Estimates for ideal, clean interfaces

ML-estimated r2SCAN+rVV10 gives the SrZn2P2(10-11)/YCuS2(100) interface a work of separation W_sep of 0.53 J m⁻².